Learned estimates of DFT results for possibly hypothetical materials (not calculations).

LaIn2AlS6 (C2/c), lanthanum-on-aluminum antisite (La_{Al}) by ML-DD-RSH-CAM (remark: further charges may be stable) => acceptor ionization energy (0/-1) 3.12 eV
tetragonal LiBO2, iron substituting for lithium (Fe_{Li}) by ML-r2SCAN with HSE06 band edges (remark: further charges may be stable) => acceptor ionization energy (0/-1) 7.87 eV
BaMg5As4 (P-3m1), magnesium vacancy (V_{Mg}) by ML-HSE06 (remark: further charges may be stable) => acceptor ionization energy (0/-1) 0.03 eV
CaIn2S4 (Cccm), lithium substituting for calcium (Li_{Ca}) by ML-r2SCAN with HSE06 band edges (remark: further charges may be stable) => acceptor ionization energy (0/-1) 0.48 eV
GaS (P63/mmc), hydrogen substituting for sulfur (H_{S}) by ML-r2SCAN+rVV10 with HSE06 band edges (remark: further charges may be stable) => acceptor ionization energy (0/-1) 0.95 eV
Pr3B5O12 (Pmna), zirconium substituting for praseodymium (Zr_{Pr}) by ML-r2SCAN with HSE06 band edges (remark: further charges may be stable; 4f levels left out) => acceptor ionization energy (0/-1) 6.36 eV
InGa2As3 (Cc), arsenic-on-gallium antisite (As_{Ga}) by ML-HSE06 (remark: further charges may be stable) => acceptor ionization energy (0/-1) 1.40 eV
CaFe4S7 (Pmn21), Li on Ca's site by ML-DD-RSH-CAM (remark: further charges may be stable) => acceptor ionization energy (0/-1) 0.75 eV
Lu2WO6 (P212121), nitrogen substituting for oxygen (N_{O}) by ML-HSE06 (remark: further charges may be stable) => acceptor ionization energy (0/-1) 2.16 eV
LiPa2TaO8 (P-42m), Pa vacancy by ML-r2SCAN with HSE06 band edges (remark: further charges may be stable) => acceptor ionization energy (0/-1) 1.45 eV
AgSbS3 (R-3), silver vacancy (V_{Ag}) by ML-r2SCAN+rVV10 with HSE06 band edges (remark: further charges may be stable) => acceptor ionization energy (0/-1) 0.19 eV
Ba2LaSbO6 (Fm-3m), manganese substituting for antimony (Mn_{Sb}) by ML-HSE06 (remark: further charges may be stable) => acceptor ionization energy (0/-1) 0.61 eV
AlBO2Se (Cmc21), hydrogen substituting for oxygen (H_{O}) by ML-DD-RSH-CAM (remark: further charges may be stable) => acceptor ionization energy (0/-1) 2.93 eV
Cs4MgBi2 (Pbca), vanadium substituting for bismuth by ML-HSE06 (remark: further charges may be stable) => acceptor ionization energy (0/-1) 0.96 eV
Zr2MnIn2Ag4GeSe10 (R3), Ag vacancy by ML-r2SCAN with HSE06 band edges (remark: further charges may be stable) => acceptor ionization energy (0/-1) 0.04 eV